Estimates, from a fitted model

Columns: ML-estimated fundamental band gap [electron-volts]; ML-estimated T_m [K]
Cd0.01Yb0.99Br: 1.42, 1266
ZrGa5AgSe4S6: 2.19, 1252
Ca3Gd2(PSe4)4: 2.05, 1135
Er3Tl2Br5S3: 2.83, 1199
NdAgTe2: 1.17, 1387
PtSm6Ge2O9: 2.30, 2199
Ag3PS2O6: 3.42, 839
K2Sb6.8Y1.2Se3: 0.84, 1016